Surrogate-model predictions

We ran ML-estimated r2SCAN+rVV10 on P6<sub>3</sub>/mmc CuS(0001)/Pnma Ir<sub>2</sub>Si(100) and found that its work of separation is 2.5 J/m². When Re(0001)/Ta<sub>2</sub>C(0001) is calculated with ML-estimated r2SCAN+rVV10 (remark: this method has passed no lab check, and failed one on pairs that react), the work of separation is 5.8 J/m². We ran ML-estimated r2SCAN+rVV10 on Cr(110)/InTaO<sub>4</sub>(010) (remark: this method failed a lab check: a work of adhesion's change between two substrates) and found that its work of separation is 2.4 J/m². We ran ML-estimated r2SCAN+rVV10 on Im-3m Fe(110)/Fm-3m HoTe(100) and found that its work of separation is 2 J/m². When P42/n Hf3Ge(100) on I4/mmm Ba4Sb2O(001) is calculated with ML-estimated r2SCAN+rVV10 (remark: this method failed a lab check: work of separation), the work of separation is 1.5 J/m². When P6<sub>3</sub>/mmc Co(10-11)/I4<sub>1</sub>/amd CaCrO<sub>4</sub>(110) is calculated with ML-estimated r2SCAN+rVV10 (remark: this method failed a lab check: work of separation), the work of separation is 1.4 J/m². When CuZn(110) on LaAlO3(10−14) (rhombohedral perovskite structure) is calculated with ML-estimated r2SCAN+rVV10 (remark: this method failed a lab check: a work of adhesion's change between two substrates), the work of separation is 1.1 J/m². When Pm-3m KMgF3(100) on Cmce Bi2TeO6(010) is calculated with ML-estimated r2SCAN+rVV10, the work of separation is 1.1 J/m². We ran ML-estimated r2SCAN+rVV10 on P-6m2 ZrTe(10-11)/P4/mmm TaRu(101) and found that its work of separation is 3 J/m². We ran ML-estimated r2SCAN+rVV10 on P-3m1 Ta<sub>2</sub>C(0001)/P6/mmm ThNi<sub>2</sub>(10-10) and found that its work of separation is 5.2 J/m². When Pn-3m Ag<sub>2</sub>O(110)/Ibam Ba<sub>2</sub>ZnSb<sub>2</sub>(010) is calculated with ML-estimated r2SCAN+rVV10, the work of separation is 1.7 J/m². When Immm CsS(010)/P6<sub>3</sub>/mmc MoSe<sub>2</sub>(0001) is calculated with ML-estimated r2SCAN+rVV10, the work of separation is 0.2 J/m². When P4/mmm FeNi(001)/I4/mmm Sr<sub>4</sub>As<sub>2</sub>O(001) is calculated with ML-estimated r2SCAN+rVV10 (remark: this method failed a lab check: work of separation), the work of separation is 1.2 J/m². When P-6m2 ZrTe(10-11)/I-42m NiSi<sub>3</sub>P<sub>4</sub>(101) is calculated with ML-estimated r2SCAN+rVV10 (remark: this method failed a lab check: work of separation), the work of separation is 2.3 J/m². We ran ML-estimated r2SCAN+rVV10 on I4/mmm In(101)/P4<sub>2</sub>/mnm V<sub>8</sub>N(100) and found that its work of separation is 3 J/m². We ran ML-estimated r2SCAN+rVV10 on P6<sub>3</sub>/mmc MnSb(10-11)/Pbcn W<sub>2</sub>C(010) and found that its work of separation is 3.2 J/m². We ran ML-estimated r2SCAN+rVV10 on Fd-3m ScNi2(111) on Pnnm FeSe2(101) (remark: this method failed a lab check: work of separation) and found that its work of separation is 2.6 J/m². We ran ML-estimated r2SCAN+rVV10 on P63/mmc Ru(10-10) on I4/mcm Ta2B(211) and found that its work of separation is 6 J/m². We ran ML-estimated r2SCAN+rVV10 on Im-3m Nb(100)/P6<sub>3</sub>/mmc PtSn(10-11) and found that its work of separation is 4 J/m². We ran ML-estimated r2SCAN+rVV10 on Fm-3m LiF(100)/P2<sub>1</sub>3 RuGe(100) and found that its work of separation is 0.4 J/m². We ran ML-estimated r2SCAN+rVV10 on R-3m Y<sub>2</sub>C(0001)/P4/mmm MnGa(001) and found that its work of separation is 2.7 J/m². When Pm-3m ZrRu(110)/P4<sub>2</sub>/mnm MnF<sub>2</sub>(110) is calculated with ML-estimated r2SCAN+rVV10 (remark: this method failed a lab check: work of separation), the work of separation is 1.9 J/m². When Pm-3n Nb<sub>3</sub>Sn(111)/Fm-3m Rh(100) is calculated with ML-estimated r2SCAN+rVV10, the work of separation is 5 J/m². We ran ML-estimated r2SCAN+rVV10 on Pm-3m Pd<sub>3</sub>Sn(100)/Im-3m Na(110) and found that its work of separation is 1.7 J/m².